F-43m VFeSb(110) on P2/c YTaO4(11-1) by ML-r2SCAN+rVV10 (remark: this method failed a lab check) → work of separation W<sub>sep</sub> 1.30 J m-2
rhombohedral CdCl<sub>2</sub>(0001) with a cubic CaF<sub>2</sub>(111) overlayer by ML-r2SCAN+rVV10 (remark: this method failed a lab check) → work of separation W<sub>sep</sub> 0.21 J m-2
hexagonal BaAgP(10-12) with a cubic AlP(100) overlayer by ML-r2SCAN+rVV10 (remark: this method failed a lab check) → work of separation W<sub>sep</sub> 1.54 J m-2
cubic Ag<sub>2</sub>O(110) with a hexagonal Zr<sub>5</sub>Ge<sub>3</sub>(10-10) overlayer by ML-r2SCAN+rVV10 (remark: this method failed a lab check) → work of separation W<sub>sep</sub> 5.42 J m-2
orthorhombic FeAl<sub>3</sub>Si<sub>2</sub>(001) with a cubic PaN(111) overlayer by ML-r2SCAN+rVV10 (remark: this method failed a lab check) → work of separation W<sub>sep</sub> 3.51 J m-2
orthorhombic Sb<sub>2</sub>Se<sub>3</sub>(100) with a hexagonal WSe<sub>2</sub>(0001) overlayer by ML-r2SCAN+rVV10 (remark: this method failed a lab check) → work of separation W<sub>sep</sub> 0.24 J m-2
orthorhombic CrSBr(001) with a cubic LiF(100) overlayer by ML-r2SCAN+rVV10 (remark: this method failed a lab check) → work of separation W<sub>sep</sub> 0.21 J m-2
R-3m NaYS2(10-14) on Ibam SiS2(110), fit 2 by ML-r2SCAN+rVV10 (remark: this method failed a lab check) → work of separation W<sub>sep</sub> 0.23 J m-2
hexagonal Ti<sub>2</sub>AlN(0001) with a rhombohedral Bi(0001) overlayer by ML-r2SCAN+rVV10 (remark: this method failed a lab check) → work of separation W<sub>sep</sub> 1.98 J m-2
orthorhombic Cu<sub>2</sub>HgSiSe<sub>4</sub>(010) with a tetragonal In(101) overlayer by ML-r2SCAN+rVV10 (remark: this method failed a lab check) → work of separation W<sub>sep</sub> 0.52 J m-2
hexagonal AlN(11-20) with a cubic RuAl(100) overlayer by ML-r2SCAN+rVV10 (remark: this method failed a lab check) → work of separation W<sub>sep</sub> 3.31 J m-2
orthorhombic CsPbBr<sub>3</sub>(010) with a tetragonal Ti<sub>5</sub>Si<sub>4</sub>(100) overlayer by ML-r2SCAN+rVV10 (remark: this method failed a lab check) → work of separation W<sub>sep</sub> 1.54 J m-2
monoclinic NbAs<sub>2</sub>(10-1) with a SiO<sub>2</sub>(101) [I-42d] overlayer, fit 2 by ML-r2SCAN+rVV10 (remark: this method failed a lab check) → work of separation W<sub>sep</sub> 1.38 J m-2
Fm-3m CdO(100) on Cmcm ZrSi2(010) by ML-r2SCAN+rVV10 (remark: this method failed a lab check) → work of separation W<sub>sep</sub> 2.52 J m-2
trigonal SrSb<sub>2</sub>O<sub>6</sub>(10-11) with a hexagonal YGa<sub>2</sub>(0001) overlayer by ML-r2SCAN+rVV10 (remark: this method failed a lab check) → work of separation W<sub>sep</sub> 4.10 J m-2
Fd-3m TiW(100) [bcc (100)] on P21/c MoO2(010) by ML-r2SCAN+rVV10 (remark: this method failed a lab check) → work of separation W<sub>sep</sub> 3.70 J m-2